ML-DFT-r2SCAN predicts that the (201) surface of Tb2B2C3 [Cmmm] has a work function Φ of 2.99 eV.
ML-DFT-r2SCAN gives a-Al₂O₃ with a Pt₃Rh metal gate (remark: a learned potential made the glass) a W_sep (unrelaxed) of 1.23 J/m2.